Surrogate-model predictions

P63/mmc Ti(0001) on Pm-3m LuMg(111) by estimated r2SCAN+rVV10 → work of separation 2.82 J/m²
C2/m NbTe2(20-1) on C2/c Ta6S(001) by estimated r2SCAN+rVV10 → work of separation 2.18 J/m²
SrPd2 (110) (Fd-3m) on top of ZnO (11-20) (P63mc) by estimated r2SCAN+rVV10 (remark: this method failed a lab check: work of separation) → work of separation 1.72 J/m²
Na (110) (Im-3m) on top of SrMg (110) (Pm-3m) by estimated r2SCAN+rVV10 → work of separation 0.69 J/m²
Cs (110) (Im-3m) on top of PbTiO3 (210) (P4mm) by estimated r2SCAN+rVV10 (remark: this method failed a lab check: work of separation) → work of separation 1.16 J/m²
Nb2Se3 (10-1) (P21/m) on top of Sr3SiO5 (110) (P4/ncc) by estimated r2SCAN+rVV10 (remark: this method failed a lab check: work of separation) → work of separation 0.99 J/m²
Ti9Se2 (010) (Pbam) on top of V5Si3 (100) (I4/mcm) by estimated r2SCAN+rVV10 → work of separation 3.42 J/m²
Pm-3n Nb3Au(100) on R-3m Sb2Te3(0001) by estimated r2SCAN+rVV10 (remark: this method failed a lab check: work of separation) → work of separation 2.37 J/m²
P3121 BeF2(10-11) on F-43m ZnS(110) by estimated r2SCAN+rVV10 → work of separation 0.43 J/m²
P6/mmm Li3N(10-10) on Cmc21 HfGeTe4(010) by estimated r2SCAN+rVV10 → work of separation 0.43 J/m²
ThTe (110) (Pm-3m) on top of Dy2O3 (110) (Ia-3) by estimated r2SCAN+rVV10 (remark: this method failed a lab check: work of separation) → work of separation 1.89 J/m²
ZnAl2O4 (001)–K (110) interface by estimated r2SCAN+rVV10 (remark: this method failed a lab check: a work of adhesion's change between two substrates) → work of separation 0.87 J/m²